| Formula | Space group | Functional | Result |
|---|---|---|---|
| ZnCl<sub>2</sub>·3H<sub>2</sub>O | P-1 | ML-r²SCAN+rVV10 | effective mass of a hole (m*<sub>h</sub>) 4.6 m_0 |
| Ge<sub>4</sub>La<sub>3</sub>Nb<sub>2</sub>Sn<sub>6</sub> | P6<sub>3</sub>/mmc | ML-DFT (PBEsol) | shear modulus μ 50 GPa |